Estimates, from a fitted model

# ML-estimated atomic volume Ω [Å³]
CoMoH8Na2N2O4: 9.80
BeKAs: 22.8
Ni2BiHf: 16.17
Ga2V4O13: 12.97
C2H7B7P2IBr: 13.52
Zn2Be2Rb2Si3O11: 13.12
ZnMn2Ba4O9: 14.82
Al0.25In1.75GaAs3: 25.6
MoC: 10.25
Rb4Co2Te4WS2: 33.0
CuH5C2SIO6: 12.21
La3Si4Fe29B10: 11.60
Eu(CoMg)2: 20.7
LiCaGa3N4 (I41/a): 11.76
LaIn3Pd2 (P6/mmm): 21.6
CsHNb2S4O16: 14.76
TlEuSe2: 28.7
NbTlSe3: 25.3
Tb0.05Ce0.95InCu2: 19.46
Rh3CeC2: 13.62
MgRuAs: 16.00
Cs2TaF7: 19.37
CeGe2Rh2: 17.93
Nb2SrRbO6F: 15.33